Output of a DFT surrogate for possibly hypothetical materials:

Calculations on Sr(001)/ThH2-structured Pt2Si(112) with ML-r2SCAN+rVV10 (remark: this method failed a lab check) yield a work of interfacial separation per unit area of 2.4 J m-2.
Calculations on K(110)/ZrO2-terminated cubic perovskite-structured BaZrO3(001) with ML-r2SCAN+rVV10 (remark: this method failed a lab check) yield a work of interfacial separation per unit area of 0.6 J m-2.
With ML-r2SCAN+rVV10, we obtain for Ir(001)/Sr-terminated cubic perovskite-structured SrMoO3(001) (remark: this method failed a lab check) a work of interfacial separation per unit area of 2.0 J m-2.
With ML-r2SCAN+rVV10, we obtain for CuAu(101)/HfO2(001) (baddeleyite type) (remark: this method failed a lab check) a work of interfacial separation per unit area of 1.0 J m-2.
Calculations on TiAl(101) on LaGaO3(010) (orthorhombic perovskite structure) with ML-r2SCAN+rVV10 (remark: this method failed a lab check) yield a work of interfacial separation per unit area of 3.1 J m-2.
Calculations on Sn(100) on BaSO4(100) (baryte structure) with ML-r2SCAN+rVV10 (remark: this method failed a lab check) yield a work of interfacial separation per unit area of 0.3 J m-2.
Calculations on Cr(110)/B-terminated aluminium diboride-structured AlB2(0001) with ML-r2SCAN+rVV10 (remark: this method failed a lab check) yield a work of interfacial separation per unit area of 4.8 J m-2.
With ML-r2SCAN+rVV10, we obtain for Sr(111)/rock salt-structured ZrC(110) (remark: this method failed a lab check) a work of interfacial separation per unit area of 2.4 J m-2.
Calculations on Ir(001)/Mo-terminated tungsten carbide-structured MoC(0001) with ML-r2SCAN+rVV10 (remark: this method failed a lab check) yield a work of interfacial separation per unit area of 6.2 J m-2.
Calculations on Pt(111) on Pd2Si(11−21) (Fe2P structure) with ML-r2SCAN+rVV10 (remark: this method failed a lab check) yield a work of interfacial separation per unit area of 3.7 J m-2.
Calculations on Cu3Au(111) on Pd2Si(0001) (Fe2P structure) with ML-r2SCAN+rVV10 (remark: this method failed a lab check) yield a work of interfacial separation per unit area of 2.8 J m-2.
With ML-r2SCAN+rVV10, we obtain for Cd(0001)/Sn-terminated 211 MAX-structured Ti2SnC(0001) (remark: this method failed a lab check) a work of interfacial separation per unit area of 1.2 J m-2.